Machine-learning estimates, not calculations

Formula & Theory & Remark & Work of separation W_sep [J m-2] \\
\hline
rhombohedral boron subarsenide (10-11) grown on orthorhombic zinc orthostannate (010) [spinel (110)] & surrogate r²SCAN+rVV10 & - & 3.41 \\
AgMg (110)/rutile-structured magnesium fluoride (100) interface & surrogate r²SCAN+rVV10 & this method failed a lab check: a work of adhesion's change between two substrates & 0.43 \\
CuAu (101)/zircon-structured zirconium silicate (100) interface & surrogate r²SCAN+rVV10 & this method failed a lab check: a work of adhesion's change between two substrates & 0.75 \\
thallium (0001)/calcite-structured magnesium carbonate (10−14) interface & surrogate r²SCAN+rVV10 & this method failed a lab check: a work of adhesion's change between two substrates & 0.36 \\